ordered Zn0.5Hg0.5Te0.25Se0.75(001) slab (Immm) by ML-r2SCAN -> ionization potential 5.48 eV
PbSnSe3(001) slab (Pnma) by ML-r2SCAN+rVV10 -> ionization potential 5.37 eV
Rb2AgAsO4(100) slab (P4/mmm) by ML-r2SCAN -> ionization potential 4.47 eV
RbBa3SiSe4Br3 (P63), (10-10) surface by ML-r2SCAN -> ionization potential 4.71 eV